Estimates from a network trained on simulations for real and hypothetical materials.

Task: estimate the ML-r²SCAN result for the (010) surface of Sc7GeO3 [Pnma].
Answer: work function 3.05 eV

Q: What does ML-HSE give for triclinic V4Nb4CaSr7O24 [P1, triclinic]?
A: The formation energy is -3.01 eV per atom.

Q: What does ML-r2SCAN+rVV10 with HSE06 band edges give for Fm-3m Mg2Si(110) on F-43m AlP(110)?
A: The valence offset (film less substrate) is 1.37 eV.

Q: What does ML-r2SCAN+rVV10 give for non-crystalline Nb2O5-La2O3 (47 mol% La2O3, balance Nb2O5) (remark: a learned potential made the glass)?
A: The density is 5.46 g/cm³.

Q: What does an ML model of a dielectric-dependent hybrid with spin–orbit coupling give for the LaGaO3/KTaxNb1−xO3 (x = 0.5) heterojunction on GdScO3(001) (remark: this method failed a lab check)?
A: The electron barrier from the first layer into the second is -2.28 eV.

Task: estimate the ML-r2SCAN+rVV10 with HSE06 band edges result for gadolinium at the strontium position in trigonal Ca2SrSe3 [P-3m1, trigonal] (remark: further charges may be stable; 4f levels left out).
Answer: transition level above valence band (+1/0) 2.90 eV

Q: What does ML-r²SCAN give for monoclinic ZnMgSi2P4 [C2/c, monoclinic]?
A: The formation energy is -0.41 eV per atom.

Task: estimate the ML-HSE06 with spin–orbit coupling result for the ZnxMg1−xSe (x = 0.5625)/ZnSe heterojunction on ZnSe(001) (remark: this method failed a lab check).
Answer: electron barrier from the first layer into the second -0.13 eV

Q: What does ML-r2SCAN+U give for NH4FeBAs2O8(OH) [P21/c]?
A: The shear modulus is 26.6 GPa.

Task: estimate the ML-r²SCAN result for hexagonal Mg6La2Si3 [P-62m, hexagonal].
Answer: predicted band gap 0.00 eV

Q: What does ML-r2SCAN+rVV10 give for Cs3GaSe3 [P21/c]?
A: The formation energy is -1.31 eV per atom.

Q: What does ML-HSE06 with spin–orbit coupling give for the In0.625Al0.375As0.375P0.625/InxAl1−xAs (x = 0.8125) heterojunction on In0.25Al0.75As(001) (remark: this method failed a lab check)?
A: The electron barrier from the first layer into the second is -0.55 eV.